Estimated by a model fitted to DFT

| compound | space group | case | theory | remark | result |
|---|---|---|---|---|---|
| 4H-SiC | P63mc | O on C's site next to interstitial Mn | ML-estimated DFT-HSE06 | shallow levels aren't counted | (3+/2+) defect level above the top of the valence band 0.54 eV |
| θ-aluminum oxide | - | Ti on the Al site neighboring Cu on the Al site ($\mathrm{Ti_{Al}}$–$\mathrm{Cu_{Al}}$) | ML-estimated DFT-HSE06 | shallow levels aren't counted | (−/2−) defect level above the top of the valence band 4.72 eV |
| GaN (gallium nitride) | - | Y on the Ga site neighboring Be on the Ga site ($\mathrm{Y_{Ga}}$–$\mathrm{Be_{Ga}}$) | estimated DFT-HSE06 | shallow levels aren't counted | (0/−) defect level above the top of the valence band 0.57 eV |